Calculated results with some random noise added

diamond cubic silicon (Fd-3m), complex formed by interstitial silicon and a substitutional tin atom; approximate HSE; binding energy (positive if they attract) (Sn_Si(0) + Si_i(+2) → Sn_Si–Si_i(+2)) 0.85 eV
β-silicon nitride (P6_3/m), complex formed by hafnium replacing silicon and boron replacing silicon; approximate HSE (remark: some electrons of B_Si–Hf_Si(-2) may be the host's own; some electrons of B_Si–Hf_Si(-3) may be the host's own); transition level above valence band (-2/-3) 5.39 eV
m-hafnium oxide, complex formed by scandium replacing hafnium and nitrogen replacing oxygen; approximate HSE; binding energy (positive if they attract) (N_O(-1) + Sc_Hf(-1) → N_O–Sc_Hf(-2)) -0.61 eV
rutile (titanium dioxide), complex formed by a vacant oxygen site and aluminum replacing titanium; approximate HSE (remark: sensitive to the host's soft mode); transition level below conduction band (+1/0) 0.47 eV
4H-silicon carbide, magnesium replacing silicon; approximate HSE; transition level above valence band (0/-1) 0.78 eV
α-alumina (R-3c), complex formed by titanium replacing aluminum and lanthanum replacing aluminum; approximate HSE; transition level above valence band (+2/+1) 0.47 eV
wurtzite GaN (P63mc), Sc on Ga's site next to a vacancy of Ga; approximate HSE (remark: Sc_Ga–v_Ga can rearrange into a lower defect); binding energy (positive if they attract) (Sc_Ga(0) + v_Ga(-1) → Sc_Ga–v_Ga(-1)) -0.27 eV
wurtzite aluminum nitride, migration of the P_N–Va_N pair, q = +1; approximate r²SCAN; migration barrier (within the (0 0 1) plane) 5.02 eV
zincblende gallium arsenide, silver diffusing interstitially, q = +1; approximate HSE; migration barrier (in all three dimensions) 0.61 eV
monoclinic gallium oxide, complex formed by hydrogen at an interstitial site and silicon replacing gallium; approximate HSE; binding energy (positive if they attract) (between neutral defects) -0.14 eV
rocksalt magnesium oxide, complex formed by a vacant magnesium site and sodium replacing magnesium; approximate HSE; binding energy (positive if they attract) (Na_Mg(-1) + v_Mg(0) → Na_Mg–v_Mg(-1)) 0.4 eV
zinc-blende GaSb (F-43m), vacancy of Sb next to interstitial H; approximate HSE (remark: v_Sb–H_i(-1) can rearrange into a lower defect; v_Sb–H_i can rearrange into a lower defect; v_Sb can rearrange into a lower defect; the host may rearrange around H_i(-1)); binding energy (positive if they attract) (v_Sb(0) + H_i(-1) → v_Sb–H_i(-1)) 1.69 eV
cubic yttrium oxide, complex formed by a vacant yttrium site and calcium replacing yttrium; approximate HSE (remark: Ca_Y–v_Y(-4) may not be converged); binding energy (positive if they attract) (Fermi level at mid-gap) -0.91 eV
c-indium oxide, complex formed by hydrogen at an interstitial site and zinc replacing indium; approximate HSE (remark: the host may rearrange around Zn_In(+1)); binding energy (positive if they attract) (Fermi level at the host's own trapped hole's level) -0.02 eV
monoclinic zirconia (P2_1/c), complex formed by scandium replacing zirconium and nitrogen replacing oxygen; approximate HSE (remark: N_O–Sc_Zr(+4) may not be converged); binding energy (positive if they attract) (N_O(+5) + Sc_Zr(-1) → N_O–Sc_Zr(+4)) 1.2 eV
HfZrO4 (Pc), N on O's site next to Sc on Hf's site, an ordered alloy; approximate HSE (remark: the host may rearrange around N_O–Sc_Hf(+4)); transition level above valence band (+4/+3) 1.23 eV
rhombohedral lanthanum aluminate (R-3c), complex formed by strontium replacing lanthanum and hafnium replacing aluminum; approximate HSE; binding energy (positive if they attract) (Fermi level at the conduction band's bottom) 0.2 eV
boron nitride (BN) (F-43m), complex formed by hydrogen at an interstitial site and carbon replacing nitrogen; approximate HSE; binding energy (positive if they attract) (Fermi level at mid-gap) 2.15 eV
zircon-type hafnium silicate, complex formed by nitrogen replacing oxygen and fluorine replacing oxygen; approximate HSE; binding energy (positive if they attract) (F_O(+1) + N_O(+2) → F_O–N_O(+3)) -0.75 eV
IGZO (InGaZnO4) (P2/m), complex formed by a vacant gallium site and magnesium replacing zinc, an ordered alloy; approximate HSE (remark: the host may rearrange around Mg_Zn–v_Ga(0); the host may rearrange around v_Ga(0); v_Ga can rearrange into a lower defect); binding energy (positive if they attract) (between neutral defects) 0.23 eV
rutile germanium dioxide, bromine diffusing interstitially, q = +1; approximate HSE; migration barrier (along [0 0 1]) 0.76 eV
sinoite (disilicon dinitride oxide), complex formed by a vacant nitrogen site and an oxygen antisite on the nitrogen site; approximate HSE (remark: v_N can rearrange into a lower defect); binding energy (positive if they attract) (O_N(-1) + v_N(-1) → O_N–v_N(-2)) 0.53 eV